Learned estimates of DFT results for possibly hypothetical materials (not calculations):

At the ML-r2SCAN level, Cr2CaSb2O7 [R32] shows a hole effective mass of 3.4 m₀.
According to ML-r²SCAN+U, Tl2CaNiF6 [Fm-3m] has a formation enthalpy of -2.75 eV/atom.
At the ML-r²SCAN+rVV10 level, MgCl2(0001) (P-3m1)/SiO2(10-10) (P3221) (remark: this method failed a lab check) shows a work of separation of 0.35 J m⁻².
At the ML-RPBE level, the (2 2 1) facet of Si3Pd5 [Cmmm] shows a RPBE adsorption energy of O of -0.62 eV.
At the ML-r²SCAN with HSE06 band edges level, a Pt3Ga/diamond(001) Schottky junction (remark: this method failed a lab check) shows an electron barrier height of 4.61 eV.
According to ML-r²SCAN+U, Cr and Pd on each other's sites in PdCrO2 [R-3m] (charge: 0) has a close anti-site pair energy of 4.02 eV.
At the ML-r²SCAN+rVV10 with HSE06 band edges level, a V6C5(0001) (P3112)/Bi2Te3(0001) (R-3m) stack (remark: this method failed a lab check) shows an electron barrier height of -0.75 eV.
According to an ML model of the study of a defect (r²SCAN+rVV10, against HSE06's band edges), a boron interstitial in Cd3HgS4 [P-43m] (remark: further charges may be stable) has a formation energy of the defect with the Fermi level at mid-gap, under growth conditions that favour it of 1.69 eV.
At the ML model of the study of a defect (r²SCAN, against HSE06's band edges) level, a manganese-on-germanium substitution in CdAg2GeS4 [Pna21] (remark: further charges may be stable) shows a formation energy of the defect with the Fermi level at mid-gap, under growth conditions that favour it of 0.81 eV.
According to ML-r²SCAN+rVV10, a-Si–As–Te (43 at.% Si, 30 at.% As and 27 at.% Te) (remark: a learned potential made the glass) has a mass per unit volume of 4.09 g/cm³.
According to ML-HSE06+SOC, the junction between GaSb0.3125P0.6875 and Al0.6875Ga0.3125As0.4375Sb0.5625, (001) orientation, at the in-plane lattice constant of InP (remark: this method failed a lab check) has a conduction band discontinuity ΔE_c (positive if higher in Al0.6875Ga0.3125As0.4375Sb0.5625) of 0.45 eV.
At the ML-r²SCAN+rVV10 level, NiAl(110) on LiCl(001) (remark: this method failed a lab check) shows a work of separation of 0.25 J m⁻².